Surrogate-model predictions (not first-principles results)

melt-quenched amorphous 64.9ZnO·29.7Ga2O3·5.4In2O3 by ML-r²SCAN+rVV10 (remark: a learned potential made the glass) => Young's modulus (Y) 99 GPa
(110)-oriented ErAgSn surface (I4/mmm) by ML-RPBE => RPBE ΔE_ads(*N) -0.36 eV
Mo2(AsO3)3 (P212121) by ML-r2SCAN meta-GGA => bulk elastic modulus 34.3 GPa
In3GaN4 (Cm), Ni_Ga defect by ML-HSE06 hybrid DFT (remark: further charges may be stable) => E(0/-) - E_VBM 0.79 eV
SrZn18Si3Ni3Pd (I4mm) by ML-r2SCAN meta-GGA => bulk elastic modulus 104 GPa
Sr6ScRh(BO3)6 (R-3), Sr_Sc + Sc_Sr antisite pair, charge: 0 by ML-r2SCAN meta-GGA => antisite pair formation energy (nearby sites) 1.69 eV
β-Al0.75In0.5Ga0.75O3/β-Al1.5In0.25Ga0.25O3 on a (−201) β-In0.25Ga1.75O3 substrate by an ML model of a dielectric-dependent hybrid + SOC (remark: this method failed a lab check) => valence-band offset (β-Al0.75In0.5Ga0.75O3 minus β-Al1.5In0.25Ga0.25O3) 0.44 eV
Sr2ZnSiO5 (P-1) by ML-r2SCAN meta-GGA => total (electronic + ionic) dielectric constant 10.3